A fitted model's guesses for materials that may not exist.

[ML-r2SCAN+rVV10] Rb2KMgBr5 (I4/mcm): in-plane electron effective mass m*_ab = 0.38 mₑ
[ML-r2SCAN+rVV10] orthorhombic Ba₂Ge₂S₅ (Pnma, no. 62): highest zone-center longitudinal optical phonon frequency = 411 1/cm
[ML-r2SCAN] TiGa2Sn2Pt19 (I-42m): lowest unscreened intraband plasma energy over electric-field directions = 2.40 eV
[ML-r2SCAN + SOC] O16H14N8F2 (P21): valence-band linear Rashba/Dresselhaus spin-splitting coefficient = 0.0385 eV Å
[ML-r2SCAN] Sr4Ni5ZnSi6 (Immm): reflectivity for light of wavelength 633 nm = 54.0 %
[ML-r2SCAN shifted to the HSE06 gap] orthorhombic In₂Li₂Na₂O₅ (Cmcm, no. 63): n(0) = 1.82
[ML-r2SCAN+U] orthorhombic Bi₃CoO₆ (Cmmm, no. 65): ΔE to next VB (same spin) = 0.027 eV
[ML-r2SCAN shifted to the HSE06 gap] monoclinic PdCaO₃ (P2₁/m, no. 11): birefringence Δn at long wavelengths = 0.29